Calculated results with some random noise added

bixbyite Sc2O3 (space group Ia-3, No. 206), V_O-mediated N_O diffusion, -1 charge state by approximate r2SCAN -> 3D migration barrier 2.98 eV
fcc Al (space group Fm-3m, No. 225), B_i migration by approximate r2SCAN -> 3D migration barrier 1.42 eV
anatase TiO2 (space group I4_1/amd, No. 141), Cu_i migration, +2 charge state, unpaired electrons: 1 by approximate r2SCAN -> 3D migration barrier 0.72 eV
bulk 2H-MoS2 (space group P6_3/mmc, No. 194), Pd_i migration, neutral by approximate HSE06 -> migration energy for two-dimensional diffusion in the (0 0 1) plane 0.82 eV
cuprite Cu2O (space group Pn-3m, No. 224), B_i migration, +1 charge state by approximate r2SCAN (remark: The r2SCAN search in the smaller supercell gave a path whose top lies 0.4 eV above this path's highest saddle in that same cell; At the lowest form or the saddle a carrier is only weakly bound, and spreads over much of the supercell; The lowest form's or the saddle's largest moves, in the smaller cell and then in HSE06, add up to over 0.8 Å, so HSE06's value is less sure) -> 3D migration barrier 0.98 eV
zincblende ZnTe (space group F-43m, No. 216), H_i migration, -1 charge state by approximate r2SCAN -> 3D migration barrier 1.21 eV
SiC (space group F-43m), Li migration by the interstitial mechanism, 3C, charge +1 by approximate r2SCAN -> 3D migration barrier 2.42 eV
Ni (space group Fm-3m), Co migration by the vacancy mechanism, fcc, on Ni's site, paired with a vacancy of Ni by approximate r2SCAN -> 3D migration barrier 1.24 eV
α-quartz GeO2 (space group P3_121, No. 152), Fe_i migration, +3 charge state, unpaired electrons: 5 by approximate r2SCAN -> migration barrier E_m in the [0 0 1] direction 0.09 eV
ZnS (space group F-43m), Na migration by the vacancy mechanism, zinc-blende, on Zn's site, paired with a vacancy of Zn, charge -3 by approximate HSE06 (remark: The guest and the vacancy have formal charges of one sign, so they may repel, and be kept together only by the definition; In r2SCAN a form with the empty site further from the guest, or the host further rearranged, lies up to 0.3 eV below the lowest compact form; The r2SCAN search in 216 sites also met a path whose top is at only about 0.9 eV) -> 3D migration barrier 1.47 eV
rhombohedral AlLaO3 (space group R-3c, No. 167), Au_i migration, -1 charge state by approximate r2SCAN -> migration energy for two-dimensional diffusion in the (1 -1 2) plane 0.71 eV
SiO2 (space group P3221), Al migration by the interstitial mechanism, α-quartz, charge +1 by approximate r2SCAN -> migration barrier E_m in the [0 0 1] direction 1.59 eV